{"compound": "BaAuGe", "space_group": "P4̄m2, tetragonal", "method": "ML-DFT (r2SCAN)", "rigidity modulus [GPa]": 19.8}
{"compound": "a-Co₃₈O₂₄Si₃₄Y₄ (density 2.226 g/cm³)", "method": "ML-r²SCAN+rVV10", "remark": "a learned potential made the glass", "modulus of elasticity in tension [GPa]": 139}
{"compound": "junction between Si₀.₀₉₃₇₅Ge₀.₈₇₅Sn₀.₀₃₁₂₅ and Si₀.₂₅Ge₀.₇₅ (substrate: Si₀.₇₅Ge₀.₂₅(001))", "method": "ML-HSE06 + SOC", "remark": "this method failed a lab check", "valence band step from Si₀.₂₅Ge₀.₇₅ to Si₀.₀₉₃₇₅Ge₀.₈₇₅Sn₀.₀₃₁₂₅ [eV]": 0.24}
{"compound": "LaY2In", "space_group": "Immm", "method": "ML-DFT (r2SCAN)", "plasma frequency ωp [eV]": 3.17}
{"compound": "Fm3̄m Co₂FeAl(100)/F4̄3m ZnS(100) contact", "method": "ML-r²SCAN+rVV10 with HSE06 band edges", "remark": "this method failed a lab check", "n-type Schottky barrier height [eV]": 1.81}
{"compound": "Zn2PI", "space_group": "Pna21", "system": "(110) surface", "method": "ML-r²SCAN+rVV10", "E_vac − E_VBM [eV]": 5.68}
{"compound": "BeTi gate electrode on amorphous Al₂O₃", "method": "ML-DFT (r2SCAN)", "remark": "a learned potential made the glass", "unrelaxed work of separation [J m-2]": 3.61}
{"compound": "junction between In₀.₁₈₇₅Al₀.₈₁₂₅N and Mg₀.₃₁₂₅Cd₀.₂₅Zn₀.₄₃₇₅O (substrate: GaN(0001))", "method": "ML-HSE06 + SOC", "remark": "this method failed a lab check", "valence band step from Mg₀.₃₁₂₅Cd₀.₂₅Zn₀.₄₃₇₅O to In₀.₁₈₇₅Al₀.₈₁₂₅N [eV]": -0.20}
{"compound": "Ba₃₅PtO₃₆", "space_group": "Amm2, orthorhombic", "method": "ML-DFT (r2SCAN)", "conduction-band effective mass [m0]": 1.50}
{"compound": "K₂CdSiO₄", "space_group": "I4̄, tetragonal", "method": "ML-hybrid DFT (HSE06)", "high-frequency relative permittivity": 2.68}
{"compound": "ZnS0.125Te0.875/In0.625Al0.375As on GaSb(001)", "method": "ML-HSE06 + SOC", "remark": "this method failed a lab check", "conduction band step from ZnS₀.₁₂₅Te₀.₈₇₅ to In₀.₆₂₅Al₀.₃₇₅As [eV]": -0.89}
{"compound": "Sr2ZnBiAs", "space_group": "Pmm2", "system": "at 300 K", "method": "ML-r²SCAN+rVV10", "κL (isotopically pure) [W/m-K]": 1.59}
{"compound": "Al₂Ag₂TeSO₂", "space_group": "Cc, monoclinic", "method": "ML-r²SCAN+rVV10", "remark": "without LO-TO splitting", "highest Γ-point phonon frequency [cm-1]": 751}
{"compound": "gallosilicate bromide sodalite (Na₄Ga₃Si₃O₁₂Br)", "method": "ML-DFT (r2SCAN)", "remark": "without LO-TO splitting", "highest Γ-point phonon frequency [cm-1]": 1041}
{"compound": "Cs₂S₂O₃·H₂O", "space_group": "C2/m, monoclinic", "method": "ML-DFT (r2SCAN)", "static dielectric constant": 6.17}
{"compound": "a-SiO₂-Y₂O₃-TiO₂-Al₂O₃ (18.5 mol% TiO₂, 11 mol% Y₂O₃ and 4.6 mol% Al₂O₃, balance SiO₂)", "method": "ML-DFT (r2SCAN)", "remark": "a learned potential made the glass", "ε(0)": 8.3}
{"compound": "Ni₆MoO₈", "space_group": "I4/mmm, tetragonal", "method": "ML-r²SCAN+U", "remark": "without LO-TO splitting", "highest Γ-point phonon frequency [cm-1]": 630}
{"compound": "SrCaHfSnO₆(110) surface", "space_group": "F4̄3m, cubic", "method": "ML-DFT (r2SCAN)", "surface energy σ [J m-2]": 1.48}
{"compound": "In0.1875Al0.8125P/In0.1875Ga0.8125P on GaP(001)", "method": "ML-HSE06 + SOC", "remark": "this method failed a lab check", "conduction band step from In₀.₁₈₇₅Al₀.₈₁₂₅P to In₀.₁₈₇₅Ga₀.₈₁₂₅P [eV]": 0.46}
{"compound": "junction between AlAs₀.₆₂₅Sb₀.₃₇₅ and In₀.₈₇₅Ga₀.₁₂₅As₀.₁₂₅P₀.₈₇₅ (substrate: GaAs(001))", "method": "ML-HSE06 + SOC", "remark": "this method failed a lab check", "conduction band step from AlAs₀.₆₂₅Sb₀.₃₇₅ to In₀.₈₇₅Ga₀.₁₂₅As₀.₁₂₅P₀.₈₇₅ [eV]": -0.26}
{"compound": "junction between In₀.₂₅Ga₀.₇₅As₀.₁₈₇₅P₀.₈₁₂₅ and InAs₀.₃₇₅P₀.₆₂₅ (substrate: InP(110))", "method": "ML-HSE06 + SOC", "remark": "this method failed a lab check", "conduction band step from In₀.₂₅Ga₀.₇₅As₀.₁₈₇₅P₀.₈₁₂₅ to InAs₀.₃₇₅P₀.₆₂₅ [eV]": -0.08}
{"compound": "Cr₃V gate electrode on amorphous SiO₂", "method": "ML-DFT (r2SCAN)", "remark": "a learned potential made the glass; this method failed a lab check", "gate electrode EWF [eV]": 3.98}
{"compound": "RbLa2Y3Mo3", "space_group": "P4/mmm", "method": "ML-DFT (r2SCAN)", "formation enthalpy [eV atom⁻¹]": 0.15}
{"compound": "CaThN₂", "space_group": "Fd3̄m, cubic", "system": "neutral N vacancy, N-rich limit", "method": "ML-DFT (r2SCAN)", "formation enthalpy [eV]": 3.64}